Machine-learning estimates, not calculations

4H-SiC (space group P63mc), nearest-neighbor pair of an extra, interstitial Si atom and Au replacing a C atom by ML-estimated HSE06 -> reaction energy gain for Au_C(-1) + Si_i(0) → Au_C–Si_i(-1) 3.5 eV
monoclinic ZrO2, F in place of one O atom paired with a Na atom occupying a Zr site by ML-estimated HSE06 -> fixed-charge binding energy (q = +2) 0.33 eV
hexagonal La2O3 (space group P-3m1), substitutional Mg on the La site in the first coordination shell of Li substituting for La by ML-predicted HSE06 -> complex binding energy for total charge -1 0.54 eV
monoclinic HfO2 (space group P21/c), interstitial C next to interstitial Li by surrogate HSE06 -> binding energy of the neutral pair 2.52 eV